Here we consider Fe<sub>0.15</sub>Al<sub>0.85</sub>PO<sub>4</sub>, which has an ML-estimated C44 of 33 GPa.
Here we consider KCuPF₈, which has an ML-estimated C44 of 15 GPa.